Approximate values from a learned model for possibly hypothetical materials (not first-principles results).

* LaScAu2 [P4/mmm]: ML-DFT (r2SCAN) plasma frequency 4.9 eV
* Y8Ir6PtW [I4/mmm]: ML-DFT (r2SCAN) plasma frequency 3.9 eV